Machine-learning estimates, not calculations

ML-estimated r2SCAN+rVV10 run on Sb(0001)/Bi2Te3(0001) (remark: this method failed a lab check: work of separation) finished: ideal work of separation (W_sep) = 0.4 J m-2
ML-estimated r2SCAN+rVV10 run on P4/mmm MnIr(101) on P63/mmc Ta3AlC2(0001) finished: ideal work of separation (W_sep) = 5 J m-2
ML-estimated r2SCAN+rVV10 run on CaTiO3(010)/AlP(100) finished: ideal work of separation (W_sep) = 1.9 J m-2
ML-estimated r2SCAN+rVV10 run on PtSi(100)/WSi2(001) finished: ideal work of separation (W_sep) = 3.4 J m-2
ML-estimated r2SCAN+rVV10 run on YB2(11-20)/Mg2SiO4(100) (remark: this method failed a lab check: work of separation) finished: ideal work of separation (W_sep) = 2 J m-2
ML-estimated r2SCAN+rVV10 run on Cmcm Nb2B3(010) on I4/mmm Pr2O2Te(101) (remark: this method failed a lab check: work of separation) finished: ideal work of separation (W_sep) = 1.6 J m-2
ML-estimated r2SCAN+rVV10 run on PtCoO2(0001)/MnAs(10-11) finished: ideal work of separation (W_sep) = 4.2 J m-2
ML-estimated r2SCAN+rVV10 run on P63/mmc Mg(10-10) on P213 CoSi(110) finished: ideal work of separation (W_sep) = 2 J m-2
ML-estimated r2SCAN+rVV10 run on MnIr(110)/ScTaO4(110) (remark: this method failed a lab check: work of separation) finished: ideal work of separation (W_sep) = 1.4 J m-2
ML-estimated r2SCAN+rVV10 run on Fm-3m TiC(100) on Fm-3m CaO(100) (remark: this method failed a lab check: work of separation) finished: ideal work of separation (W_sep) = 0.7 J m-2
ML-estimated r2SCAN+rVV10 run on Pm-3n V3Sn(100) on Pm-3m SrTl(111) finished: ideal work of separation (W_sep) = 1.9 J m-2
ML-estimated r2SCAN+rVV10 run on I-42d AgInS2(101) on R-3m RbYS2(0001) finished: ideal work of separation (W_sep) = 0.3 J m-2